Estimates for ideal, clean interfaces

Task: estimate the ML-predicted r2SCAN+rVV10 result for NiB(010) [Cmcm]/SrNiF₆(112̄0) [R3̄m] (remark: this method failed a lab check: work of separation).
Answer: work of separation 1.92 J/m²

Q: What does ML-predicted r2SCAN+rVV10 give for Ti₃AlC₂(0001) [P6₃/mmc]/Ta₂C(0001) [P3̄m1]?
A: The work of separation is 5.36 J/m².

Q: What does ML-predicted r2SCAN+rVV10 give for Au(111) on LaScO3(010) (orthorhombic perovskite structure) (remark: this method failed a lab check: a work of adhesion's change between two substrates)?
A: The work of separation is 1.14 J/m².

Task: estimate the ML-predicted r2SCAN+rVV10 result for Ta₅Si₃(101) [I4/mcm]/WSe₂(0001) [P6₃/mmc] (remark: this method failed a lab check: work of separation).
Answer: work of separation 0.99 J/m²

Task: estimate the ML-predicted r2SCAN+rVV10 result for NbIr₃(110) [Pm3̄m]/LaOS(201) [Cmce] (remark: this method failed a lab check: work of separation).
Answer: work of separation 2.31 J/m²

Task: estimate the ML-predicted r2SCAN+rVV10 result for WC(101̄0) [P6̄m2]/IrGe(011) [Pnma].
Answer: work of separation 2.87 J/m²

Q: What does ML-predicted r2SCAN+rVV10 give for FeAl₆(001) [Cmcm]/InGaN₂(010) [Pmc2₁] [wurtzite (10-10)] (remark: this method failed a lab check: work of separation)?
A: The work of separation is 2.45 J/m².

Task: estimate the ML-predicted r2SCAN+rVV10 result for Pm-3m LaZn(110) on F-43m LiAlGe(110) (remark: this method failed a lab check: work of separation).
Answer: work of separation 1.75 J/m²

Task: estimate the ML-predicted r2SCAN+rVV10 result for Ca₃Ti₂O₇(100) [Cmc2₁]/InF₃(101̄4) [R3̄c].
Answer: work of separation 1.69 J/m²

Q: What does ML-predicted r2SCAN+rVV10 give for Fm-3m PaN(100) on I-42d AgAlTe2(110) (remark: this method failed a lab check: work of separation)?
A: The work of separation is 1.28 J/m².

Task: estimate the ML-predicted r2SCAN+rVV10 result for Co₂FeSi(110) [Fm3̄m]/SrN₆(113) [Fddd] (remark: this method failed a lab check: work of separation).
Answer: work of separation 0.75 J/m²

Q: What does ML-predicted r2SCAN+rVV10 give for Pm-3m PaIr3(100) on Pnma Sb2Se3(100) (remark: this method failed a lab check: work of separation)?
A: The work of separation is 2.71 J/m².

Task: estimate the ML-predicted r2SCAN+rVV10 result for Pm-3m Sc3InN(110) on P4/mmm TiAl(001).
Answer: work of separation 2.17 J/m²

Q: What does ML-predicted r2SCAN+rVV10 give for Ir(111) [Fm3̄m]/FeNi₃(110) [Pm3̄m]?
A: The work of separation is 4.68 J/m².

Q: What does ML-predicted r2SCAN+rVV10 give for ErMg(110) [Pm3̄m]/Sc₃InN(100) [Pm3̄m]?
A: The work of separation is 2.16 J/m².

Task: estimate the ML-predicted r2SCAN+rVV10 result for Fddd TiSi2(010) on F-43m InP(110) (remark: this method failed a lab check: work of separation).
Answer: work of separation 1.48 J/m²

Q: What does ML-predicted r2SCAN+rVV10 give for Ba₂ZnAs₂(010) [Ibam]/HgCdO₂(111̄) [C2/m]?
A: The work of separation is 0.98 J/m².

Task: estimate the ML-predicted r2SCAN+rVV10 result for AuSn(101̄1) [P6₃/mmc]/TaSe₃(001) [P2₁/m].
Answer: work of separation 0.78 J/m²

Q: What does ML-predicted r2SCAN+rVV10 give for Sr(001)/MoC(101̄0) (remark: this method has passed no lab check, and failed one on pairs that react)?
A: The work of separation is 2.24 J/m².

Task: estimate the ML-predicted r2SCAN+rVV10 result for Ti(0001) [P6₃/mmc]/WTe₂(001) [Pmn2₁].
Answer: work of separation 1.86 J/m²

Task: estimate the ML-predicted r2SCAN+rVV10 result for ScSb(100) [Fm3̄m]/Nb₄N₅(100) [I4/m].
Answer: work of separation 1.47 J/m²

Q: What does ML-predicted r2SCAN+rVV10 give for P63/mmc Hf(0001) on Im-3m Nb(110)?
A: The work of separation is 4.13 J/m².

Q: What does ML-predicted r2SCAN+rVV10 give for AuSn₄(001) [Ccce]/Nb₃B₄(001) [Immm]?
A: The work of separation is 2.67 J/m².

Task: estimate the ML-predicted r2SCAN+rVV10 result for Pa-3 PdAs2(111) on Fm-3m Rb2O(111) (remark: this method failed a lab check: work of separation).
Answer: work of separation 0.87 J/m²

Task: estimate the ML-predicted r2SCAN+rVV10 result for LaCuO₃(011̄2) [R3̄c]/ZnTe(100) [F4̄3m] (remark: this method failed a lab check: work of separation).
Answer: work of separation 1.49 J/m²

Q: What does ML-predicted r2SCAN+rVV10 give for Ni₃Se₂(011̄2) [R32]/Bi₂O₂Se(103) [I4/mmm] (remark: this method failed a lab check: work of separation)?
A: The work of separation is 0.5 J/m².

Q: What does ML-predicted r2SCAN+rVV10 give for Im-3m Na(100) on P-4m2 InGaAs2(112) [zincblende (110)] (remark: this method failed a lab check: work of separation)?
A: The work of separation is 1.01 J/m².

Task: estimate the ML-predicted r2SCAN+rVV10 result for P212121 Ag2GeO3(011) on F-43m ScPtSb(110).
Answer: work of separation 2.2 J/m²

Task: estimate the ML-predicted r2SCAN+rVV10 result for Na(111) [Im3̄m]/MgTiO₃(0001) [R3̄] (remark: this method failed a lab check: work of separation).
Answer: work of separation 1.08 J/m²

Task: estimate the ML-predicted r2SCAN+rVV10 result for BAs(100) [F4̄3m]/KLaTe₂(101̄4) [R3̄m].
Answer: work of separation 0.79 J/m²

Q: What does ML-predicted r2SCAN+rVV10 give for PrNbO₄(221̄) [C2/c]/RbLuS₂(0001) [R3̄m]?
A: The work of separation is 0.24 J/m².

Q: What does ML-predicted r2SCAN+rVV10 give for P213 CoSi(100) on Fm-3m TmN(100) (remark: this method failed a lab check: work of separation)?
A: The work of separation is 1.99 J/m².